# A fitted model's guesses for known or invented materials

- orthorhombic YGa2N3 (space group Cmc2_1), one yttrium and one gallium atom with their lattice sites swapped, charge: 0: ML-r2SCAN defect formation energy E_form of a closely spaced antisite pair 1.8 eV
- Zn4PH3N4 (space group P1): ML-r2SCAN (remark: without LO-TO splitting) highest optical phonon frequency at Γ 3437 cm-1